crystal, space group, system, method, remark, result
Pr6Al13Cu6Sb16P5, I-4, -, ML-DFT-r2SCAN, -, shear modulus G 38.1 GPa
InP (110)/RuIn3 (101) junction, -, -, ML-r2SCAN+rVV10 with HSE06 band edges, -, valence band offset Ev(film) − Ev(substrate) -0.64 eV
Y4NiTe3, Cmmm, -, ML-r2SCAN+rVV10, -, enthalpy of formation -1.25 eV per atom
bilayer Rh3Te4, -, -, ML-r2SCAN+rVV10, this method failed a lab check, interlayer separation energy 0.702 J m⁻²
Sr2ZnTiSe5, P31c, -, ML-DFT-r2SCAN, -, me* 0.80 m0
TiO(CO3), P21/c, (100) surface, ML-r2SCAN+rVV10, -, surface formation energy 0.45 J m⁻²
CdZnGe2As4, I-4, -, ML-DFT-HSE06, -, shear modulus G 36.2 GPa
amorphous Si82Na14Al4 oxide, -, -, ML-r2SCAN+rVV10, a learned potential made the glass, density (d) 2.27 g/cc